Within ML-r2SCAN+rVV10 with HSE06 band edges, the Im$\bar{3}$m Mo(100)/Fm$\bar{3}$m BaO(100) contact (remark: this method failed a lab check) is found to have an electron barrier of 0.11 eV.

Pm-3m Cu3Au(110) on I41/amd TiO2(101) was studied in ML-r2SCAN+rVV10 with HSE06 band edges (remark: this method failed a lab check), where its electron barrier equals 0.11 eV.

the I4/mcm CuAl$_{2}$(101)/Pnna GeAsSe(001) contact was studied in ML-r2SCAN+rVV10 with HSE06 band edges (remark: this method failed a lab check), where its electron barrier equals 0.88 eV.

Within ML-r2SCAN+rVV10 with HSE06 band edges, the Fm$\bar{3}$m Cu(100)/Pnma CaZrO$_{3}$(100) contact (remark: this method failed a lab check) is found to have an electron barrier of 1.63 eV.